Estimates from a network trained on simulations for known or invented materials (not simulated directly).

crystal	space group	case	functional	remark	result
Sn7PF32	I-43m	-	ML-optB86b-vdW	-	enthalpy of formation -2.45 eV atom⁻¹
LuAgSn	P63mc	-	ML-DFT-r2SCAN	-	predicted bandgap 0.00 eV
Sr3Au4P2	C2/m	neutral vacancy on the Au sublattice, μ_Au at the Au-rich limit	ML-DFT-r2SCAN	-	defect formation enthalpy ΔH_f 0.98 eV
NbSn gate electrode on ZrO2	-	-	ML-DFT-r2SCAN	a learned potential made the glass; this method failed a lab check	gate electrode EWF 4.29 eV
W3Ti on amorphous Al2O3	-	-	ML-DFT-r2SCAN	a learned potential made the glass	unrelaxed work of separation 2.98 J/m²
YHf2U2B30	Pmmn	-	ML-DFT-r2SCAN	-	predicted bandgap 0.00 eV
amorphous Zr78Ta10Al8Hf4 oxide	-	-	ML-r²SCAN with HSE06's shift	a learned potential made the glass; this method failed a lab check	predicted band gap energy by the Tauc method 5.01 eV
B3CrO6	R-3	(10-14) surface	ML-r²SCAN+U	-	specific surface energy 0.76 J/m²
Cr5RuRh6	Immm	-	ML-DFT-r2SCAN	-	enthalpy of formation -0.11 eV atom⁻¹
Ru3PtGe2O11	Pc	neutral vacancy on the O sublattice, μ_O at the O-rich limit	ML-DFT-r2SCAN	-	defect formation enthalpy ΔH_f 3.48 eV
BaCa2N2	Pmm2	(001)-oriented surface	ML-DFT-r2SCAN	-	ionisation energy 1.71 eV
amorphous Fe70P23Nb7	-	-	ML-DFT-r2SCAN	a learned potential made the glass; the modulus is about 15% above a fully relaxed glass's	Young's modulus E 151 GPa
Lu3Mo gate electrode on SiO2	-	-	ML-DFT-r2SCAN	a learned potential made the glass	unrelaxed work of separation 3.11 J/m²
Zr3SiN4O2	P321	at 300 K	ML-DFT-r2SCAN	-	monoisotopic lattice thermal conductivity 4.4 W/(m K)
Ba6Cu2As	Immm	neutral vacancy on the As sublattice, μ_As at the As-rich limit	ML-DFT-r2SCAN	-	defect formation enthalpy ΔH_f 3.13 eV
La2RuIn3	P63/mmc	(10-11)-oriented surface	ML-DFT-r2SCAN	-	vacuum work function 3.18 eV
Sr3Y2O6	I4/mmm	K substitutional on Sr, growth conditions giving the lowest defect formation energy	ML-r²SCAN with HSE06 band edges	further charges may be stable	midgap formation energy -0.36 eV
glassy Y22In13.1P3.5O61.4	-	-	ML-r²SCAN+rVV10	a learned potential made the glass	gravimetric density 5.50 g/cm3
ordered Sr0.5Ca0.5La2F8	P21/c	-	ML-DFT-r2SCAN	-	effective mass (holes) 7.7 m₀
Fm-3m CaF2(110) on Pm-3m BaSnO3(100)	-	-	ML-r²SCAN+rVV10 with HSE06 band edges	-	valence band offset of CaF2 with respect to BaSnO3 -2.74 eV
TaRuRhAg	F-43m	-	ML-DFT-r2SCAN	-	plasma energy 4.07 eV
RhAs on diamond(111)	-	-	ML-DFT-r2SCAN	-	interface energy E_int 3.58 J/m²
Ca8Co8SiSn7	P4/nmm	(001) surface	ML-DFT-PBEsol	-	vacuum work function 2.66 eV
ZrMn3In6Te6S8	P-1	-	ML-r²SCAN and r²SCAN+rVV10	-	static ε_r 13.7
Zn3Bi2Se2	C2/m	-	ML-DFT-r2SCAN	-	predicted bandgap 0.00 eV
orthorhombic zinc tantalate	-	F substitutional on O	ML-DFT-HSE06	further charges may be stable	donor level (+1/0) above E_v 4.45 eV
P63/mmc Sr(0001) on P42/mnm MgSb2O6(101)	-	-	ML-r²SCAN+rVV10	this method failed a lab check	work per unit area to separate the interface into two free surfaces 4.01 J/m²
BaZrH2Cl8	P-1	-	ML-r²SCAN+rVV10	-	effective mass (holes) 4.6 m₀
Ba2Na2AsPO8	P-1	-	ML-DFT-r2SCAN	-	average linear thermal expansion coefficient at 300 K 17.3 10⁻⁶/K
ordered KCaSb0.5P0.5	P4mm	-	ML-r²SCAN+rVV10	without LO-TO splitting	highest optical phonon frequency at Γ 255 cm-1
LaMn(CO3)F2	P63/m	-	ML-r²SCAN+U and HSE06	-	static ε_r 13.7
YCu3O6	P63mc	-	ML-DFT-r2SCAN	without LO-TO splitting	highest optical phonon frequency at Γ 683 cm-1